Learned estimates of DFT results for real and hypothetical materials (not simulated directly)

ordered Sn1.75Ge0.25Te3 [P-62m]; ML-HSE06 hybrid DFT; estimated bandgap 0.00 eV
perovskite dysprosium cobaltate; ML-HSE06 hybrid DFT (remark: 4f levels left out); estimated bandgap 3.23 eV
Ba2CuTi2F14 [C2/c]; ML-DD-r2SCANH with spin-orbit coupling; estimated bandgap 7.29 eV
Al14SbP12N [R3]; ML-DD-RSH-CAM with spin-orbit coupling; estimated bandgap 1.85 eV
Ca3Ga2Hf4O14 [P321]; ML-G0W0 with spin-orbit coupling; estimated bandgap 6.61 eV
RhVSe4 [Pmn21]; ML-HSE06 hybrid DFT; estimated bandgap 0.00 eV
Cs4SiSnH12 [Fm-3m]; ML-HSE06 hybrid DFT; estimated bandgap 2.90 eV
PbHfO4 [I41/a]; ML-DD-r2SCANH with spin-orbit coupling; estimated bandgap 3.16 eV